At the ML-r²SCAN+rVV10 with HSE06 band edges level, the rhombohedral In$_6$WO$_{12}$(0001)/SiO$_2$(110) [I-42d] interface shows a band offset VBM(In$_6$WO$_{12}$) − VBM(SiO$_2$) of 0.77 eV.
At the ML-HSE06 level, RbSr$_2$(BO$_3$)F$_2$ in R32 shows a predicted bandgap of 5.64 eV.
At the ML-r²SCAN with HSE06 band edges level, a N dopant on an O site in ZnMo$_2$O$_7$ (zinc molybdenum oxide) in P2$_1$ (remark: further charges may be stable) shows a (0/-1) CTL above the VBM of 2.07 eV.
According to ML-r²SCAN with hybrid band edges, an a-Zr$_{0.8}$Al$_{0.2}$O$_{1.9}$/Ge gate stack (remark: a learned potential made the glass; this method failed a lab check) has a band offset CBM(Zr$_{0.8}$Al$_{0.2}$O$_{1.9}$) − CBM(Ge) of 2.29 eV.
According to ML-r2SCAN, ScNi$_3$B$_2$ (scandium nickel boride) in P6$_4$22 has an average linear thermal expansion coefficient at 300 K of 8.8 ×10⁻⁶ K⁻¹.
According to ML-r²SCAN+rVV10 with HSE06 band edges, an Al interstitial in Al$_2$VAs$_2$Se$_2$S$_7$ in P-1 (remark: further charges may be stable) has a (+1/0) CTL above the VBM of 1.30 eV.
According to ML-r²SCAN+rVV10, Se$_{0.53}$Sb$_{0.3}$Ge$_{0.17}$ glass (remark: a learned potential made the glass) has an elastic modulus (E) of 21.3 GPa.
According to ML-HSE06 with spin-orbit coupling where it matters, averaged at 300 K, NaSrCdAlS4 in Pc (carriers: holes) has an avg. m$_h$* at the HSE06 level of 1.70 m₀.
At the ML-r²SCAN with HSE06's shift level, Te$_{0.78}$La$_{0.22}$O$_{1.89}$ glass (remark: a learned potential made the glass; this method failed a lab check) shows a predicted E$_g$ (Tauc) of 3.72 eV.
According to ML-r²SCAN+U, Na$_3$CrO$_4$ (sodium chromium oxide) in Pnma has a m$_h$* of 11.4 m₀.
According to ML-r2SCAN, Be4B on Si(110), with segregated As has a specific interfacial energy of 1.13 J/m².
According to ML-r²SCAN+rVV10 with HSE06 band edges, the orthorhombic BaB$_2$Se$_6$(001)/cubic CaTe(100) interface has a band offset VBM(BaB$_2$Se$_6$) − VBM(CaTe) of -1.26 eV.